Zn2GaAl2 (I4/mmm) was studied in ML-r²SCAN, where its figure of merit ρλ along the optimal transport axis equals 7 ×10⁻¹⁶ Ω m².
Within ML-r²SCAN, RbIn2S3 (R-3m) is found to have a vib. free energy (200 K) of 0 meV per atom.
Within ML-r2SCAN shifted to the HSE06 gap, Sc3O4Br (Cmcm) is found to have an Abbe number V_d of 37.
Within ML-r²SCAN, BaCaAuGa (F-43m) is found to have a reflectance R(λ_dip) of 41 %.
Within ML-r²SCAN, Ti4Cr2NiPd3Pt18 (P4/mmm) is found to have a maximum spin moment within an atomic sphere of 3.1 μ_B.
Ba2OS (Cm) was studied in ML-r²SCAN, where its polaron mass for electrons equals 1.1 m₀.
Tl2Ca(SeO4)2 (R-3m) was studied in ML-HSE06, where its optical polarizability equals 22 Å³ per formula unit.
Within ML-r²SCAN, Hf2TaGa4Si3 (Cmm2) is found to have a cohesive energy with SOC of 4.9 eV atom⁻¹.
Ba8SnZn2 (C2/m) was studied in ML-r²SCAN, where its Young's modulus equals 18 GPa.
Within ML-r2SCAN+rVV10, against HSE06's band edges, the O vacancy in holmium pyrogermanate (Fd-3m) (remark: 4f levels left out) is found to have an energy separation between the deepest defect level and the nearest band edge of 2.0 eV.
Zn2Be5O7 (C2) was studied in ML-HSE06, where its predicted smallest valence-to-conduction band separation at the same k-point equals 5.8 eV.
Interstitial H in GaAl3O6 (R-3) was studied in ML-r2SCAN, against HSE06's band edges, where its energy separation between the deepest defect level and the nearest band edge equals 1.6 eV.
Within ML-r²SCAN, V2Pt3PdGe4 (P-4m2) is found to have a root-mean-square Fermi velocity of 2.8 ×10⁵ m/s.
Zr3P3C (I41/amd) was studied in ML-r²SCAN, where its single-crystal elastic constant C66 equals 92 GPa.
CaGe3Te4 (Cmmm) was studied in ML-r2SCAN+rVV10 shifted to the HSE06 gap, where its Δn at 589 nm equals 0.8.
Within ML-r²SCAN, Ba4Ni3Au (Pmm2) is found to have a D(E_F) of 0.66 per eV per atom.